ML-r2SCAN+rVV10 shifted to the HSE06 gap gives the cesium magnesium thorium sulfide Cs₂MgThS₄ (P2/m, monoclinic) a νd of 16.6. ML-r2SCAN shifted to the HSE06 gap + SOC predicts that the cesium bismuth chloride CsBiCl₄ (C2/c, monoclinic) has a νd of 13.8. ML-r2SCAN+rVV10 shifted to the HSE06 gap predicts that CaP2H3Br (P1) has a νd of 17.7. ML-r2SCAN+U shifted to the HSE06 gap gives the radium copper vanadium fluoride Ra₂Cu₂VF₁₂ (P-1, triclinic) a νd of 34.2. ML-r2SCAN+U shifted to the HSE06 gap gives Mn₃O₁₀Sr₂UZn (C2/c, monoclinic) a νd of 9.3. ML-r2SCAN+rVV10 shifted to the HSE06 gap predicts that K2NaGaCl6 (P21/c) has a νd of 43.5. ML-r2SCAN shifted to the HSE06 gap predicts that Ra5GeSCl6O3 (C2/c) has a νd of 36.3. ML-r2SCAN+rVV10 shifted to the HSE06 gap gives the rubidium lanthanum actinium oxide Rb₃LaAc₂O₆ (C2/m, monoclinic) a νd of 35.7. ML-r2SCAN shifted to the HSE06 gap gives Ag₂NbO₆Sb (P4/mmm, tetragonal) a νd of 18.1. ML-r2SCAN+rVV10 shifted to the HSE06 gap gives B14H15N3 (Cc) a νd of 25.7. ML-r2SCAN+rVV10 shifted to the HSE06 gap predicts that the francium lithium cadmium telluride FrLiCdTe₂ (I-4m2, tetragonal) has a νd of 8.7. ML-r2SCAN+rVV10 shifted to the HSE06 gap gives H₁₇LaO₄Si₁₇Sr (C2, monoclinic) a νd of 9.5. ML-r2SCAN shifted to the HSE06 gap gives SrLaIn3S7 (P21) a νd of 12.7. ML-r2SCAN+rVV10 shifted to the HSE06 gap predicts that P3H12C9N2Cl (P4/nbm) has a νd of 20.9. ML-r2SCAN+rVV10 shifted to the HSE06 gap predicts that AlCl₄FK₂ (P1, triclinic) has a νd of 55.0. ML-r2SCAN+rVV10 shifted to the HSE06 gap predicts that C₁₃H₁₅As₃O₂ (P-1, triclinic) has a νd of 19.8.